{"formula": "Ir(001) on YSi(111) (CrB structure)", "xc": "ML-r2SCAN+rVV10", "remark": "this method failed a lab check", "separation work [J/m²]": 4.5}
{"formula": "NiSi₂(110) (fluorite structure) with an Ir(111) overlayer", "xc": "ML-r2SCAN+rVV10", "remark": "this method failed a lab check", "separation work [J/m²]": 4.4}